- Ce(001) on Ta2C(01−12) (anti-CdI2 structure): ML-r2SCAN+rVV10 (remark: this method failed a lab check) work of separation 3.30 J m-2
- Y3PrO6 (space group Cmc21), V on Pr's site: ML-DD-RSH-CAM (remark: further charges may be stable; 4f levels left out) E(0/-) - E$_{VBM}$ 4.43 eV